La2Pd3Cd intermetallic (No. 26)
functional: ML-PBEsol
intrinsic resistivity at 300 K: 53 uOhm cm

Be2CdPo2Te (Pccn), (010) surface, from the bulk band edges
functional: ML-HSE06
VBM depth below vacuum: 5.1 eV

bcc Cr(110)/M'-type GdTaO4(010)
functional: ML-r2SCAN+rVV10
remark: this method failed a lab check
ideal work of separation: 1.7 J/m^2

glassy SiLaMgOx (Si:La:Mg = 44:39:17)
functional: ML-r²SCAN
remark: a learned potential made the glass
predicted gap with tail states: 4.5 eV

palladium (No. 194), Pd_i migration, path: the easiest
functional: ML-r2SCAN on a learned potential's paths
barrier height for migration: 0.3 eV

amorphous Hf54Y36Sr10 oxynitride with 8% N
functional: ML-r2SCAN+rVV10
remark: a learned potential made the glass
formation energy per atom: -3.6 eV/atom

vanadium tungsten oxide (V5W3O20) (No. 2), migration of the O vacancy, ion charge: -2, path: the easiest
functional: ML-r2SCAN on a learned potential's paths
barrier height for migration: 0.8 eV

Zr5Fe3 intermetallic (No. 123), (001)-oriented surface
functional: ML-RPBE
RPBE adsorption energy of CH3: 0.2 eV

bilayer TeO2
functional: ML-r2SCAN+rVV10
remark: this method failed a lab check
W_sep: 0.45 J/m^2

barium magnesium zirconium oxide (BaMgZr2O6) (No. 26)
functional: ML-r2SCAN, quasi-harmonic to first order
average linear CTE at room temperature (r2SCAN): 9 10⁻⁶/K

Sr0.5Pb0.5TiO3/KNbO3 heterojunction, coherently strained to (001)-oriented La0.5Bi0.5Sc0.5Lu0.5O3
functional: an ML model of a dielectric-dependent hybrid + spin-orbit coupling
remark: this method failed a lab check
conduction band offset Ec(KNbO3) − Ec(Sr0.5Pb0.5TiO3): -0.5 eV

Ba3SiS5 (No. 62), point defect Sc_Ba
functional: an ML model of the study of a defect (r2SCAN+rVV10, against HSE06's band edges, with one trapped carrier's self-interaction removed)
remark: further charges may be stable
E_f(defect) at EF = (EV + EC)/2 for the most favorable chemical potentials: 1.1 eV